# Learned estimates of DFT results for possibly hypothetical materials (not simulated directly)

1. In₀.₇₅Ga₀.₂₅As/In₀.₁₈₇₅Al₀.₈₁₂₅As₀.₆₈₇₅Sb₀.₃₁₂₅ heterostructure, coherently strained to (110)-oriented MgS₀.₅Te₀.₅: ML-HSE06+SOC (remark: this method failed a lab check) conduction band offset (In₀.₁₈₇₅Al₀.₈₁₂₅As₀.₆₈₇₅Sb₀.₃₁₂₅ relative to In₀.₇₅Ga₀.₂₅As) 1.12 eV
2. Al0.0625Ga0.9375Sb/In0.5Al0.5As0.0625P0.9375 on GaSb(001): ML-HSE06+SOC (remark: this method failed a lab check) conduction band offset (In₀.₅Al₀.₅As₀.₀₆₂₅P₀.₉₃₇₅ relative to Al₀.₀₆₂₅Ga₀.₉₃₇₅Sb) -0.19 eV
3. In0.75Al0.25As0.5P0.5/In0.5625Al0.375Ga0.0625P on GaAs0.5P0.5(001): ML-HSE06+SOC (remark: this method failed a lab check) conduction band offset (In₀.₅₆₂₅Al₀.₃₇₅Ga₀.₀₆₂₅P relative to In₀.₇₅Al₀.₂₅As₀.₅P₀.₅) 0.17 eV
4. In₀.₅Ga₀.₅Sb/In₀.₃₁₂₅Al₀.₆₈₇₅As₀.₃₁₂₅Sb₀.₆₈₇₅ heterostructure, coherently strained to (001)-oriented In₀.₃₇₅Al₀.₆₂₅Sb: ML-HSE06+SOC (remark: this method failed a lab check) conduction band offset (In₀.₃₁₂₅Al₀.₆₈₇₅As₀.₃₁₂₅Sb₀.₆₈₇₅ relative to In₀.₅Ga₀.₅Sb) 0.44 eV